{"formula": "CaMg3Nb5", "sg": "Pmma, #51", "xc": "ML-r²SCAN", "formation enthalpy [eV per atom]": 0.09}
{"formula": "Mg3PtO2(BO3)2", "sg": "C2/m, #12", "xc": "ML-r²SCAN", "effective mass of a hole (m*_h) [m₀]": 2.81}
{"formula": "SnTaO2N", "sg": "P-1, #2", "xc": "ML-r²SCAN", "bulk modulus B_0 [GPa]": 60}
{"formula": "rhombohedral perovskite-structured LaAlO3(10−10) with a Ce(001) overlayer", "xc": "ML-r2SCAN+rVV10 with HSE06 band edges", "n-SBH [eV]": 1.03}